Machine-learning estimates for possibly hypothetical materials (not calculations):

We ran ML-r2SCAN+rVV10 on non-crystalline Se54Ga46 (remark: a learned potential made the glass) and found that its per-atom formation energy is -0.60 eV per atom.
When SrB2O4 (space group Pbcn, No. 60) is calculated with ML-r²SCAN, the hole effective mass is 3.03 m0.
When Na2HfH6 (space group Ama2, No. 40) is calculated with ML-HSE, the predicted electronic band gap is 4.07 eV.
We ran ML-r2SCAN with HSE06 band edges on a native oxygen interstitial in Sr3CrO5 (space group P4/ncc, No. 130) (remark: further charges may be stable) and found that its donor level (+/0) above Ev is 0.57 eV.
When BL Ta3SiTe6 is calculated with ML-r2SCAN+rVV10 (remark: this method failed a lab check), the energy per unit area required to separate the layers is 0.362 J/m².
We ran ML-r²SCAN on a (010)-oriented HfTh5ZrCO surface (space group C2/m, No. 12) and found that its work function Φ is 3.00 eV.
When Ta4Pt5Sn4Ge (space group I-4, No. 82) is calculated with ML-r²SCAN (remark: without LO-TO splitting), the highest Γ-point phonon frequency is 229 cm-1.
We ran ML-r²SCAN on a (110)-oriented ZrPtCuZn surface (space group F-43m, No. 216) and found that its work function Φ is 4.09 eV.
When LiBaLaMoO6 (space group R3, No. 146) is calculated with ML-r²SCAN, the hole effective mass is 3.7 m0.
We ran ML-r²SCAN on Y6Hf5N9 (space group R-3m, No. 166) and found that its E_form is -1.78 eV per atom.
When Mg2Al2PdPb3F18 (space group Pmmn, No. 59) is calculated with ML-r²SCAN, the bulk modulus is 62 GPa.
When K6Y2Al3BO12 (space group I4/mmm) is calculated with ML-r²SCAN, the electron band mass is 0.56 m0.
When the β-Al0.75In0.5Ga0.75O3–β-Al1.5In0.25Ga0.25O3 heterointerface, pseudomorphic on β-Ga2O3(001) is calculated with an ML model of a dielectric-dependent hybrid with spin–orbit coupling (remark: this method failed a lab check), the valence band offset ΔEv (positive if lower in β-Al1.5In0.25Ga0.25O3) is 0.41 eV.
We ran ML-r²SCAN on CaAg4In8 (space group I4/mmm, No. 139) and found that its predicted electronic band gap is 0.00 eV.
When KPuMnF6 (space group Pmm2, No. 25) is calculated with ML-r2SCAN+U, the electron band mass is 21.7 m0.
When K4MgU3O12 (space group Im-3m) is calculated with ML-r²SCAN, the isotopically pure average lattice thermal conductivity at 300 K (r2SCAN, BTE) is 3.6 W m⁻¹ K⁻¹.
When amorphous Si75Ti14Al11 oxynitride with 21% N is calculated with ML-r²SCAN (remark: a learned potential made the glass), the ΔE_form is -2.50 eV per atom.
When Ac2NCl3 (space group Ibam, No. 72) is calculated with ML-r2SCAN+rVV10, the electron band mass is 0.60 m0.
We ran ML-r2SCAN+rVV10 with HSE06 band edges on a potassium-for-rubidium substitution in Rb2In6As4Se (space group Fmm2, No. 42) (in the growth regime where the defect forms most readily) (remark: further charges may be stable) and found that its formation energy with the Fermi level at midgap is 0.00 eV.
We ran ML-r2SCAN+rVV10 on Mn4SiSe2 (space group I4/mmm) and found that its hole effective mass is 1.15 m0.
We ran ML-r²SCAN on a-SiO2/(Sn,Th)Ox/a-HfO2 (Sn:Th = 75:25 in the interlayer) (remark: a learned potential made the glass; this method failed a lab check; the HfO2 is largely crystalline) and found that its shift in threshold voltage is -0.100 V.
We ran ML-r2SCAN+rVV10 on C12H11FO6 (space group Cmc21, No. 36) and found that its electron band mass is 7.4 m0.
When Ba3In6Al6Si6O32F2 (space group P-1, No. 2) is calculated with ML-r²SCAN, the hole effective mass is 10.7 m0.
When Ca4PuTcO8 (space group Pbam, No. 55) is calculated with ML-r2SCAN0 (remark: without LO-TO splitting), the highest Γ-point phonon frequency is 699 cm-1.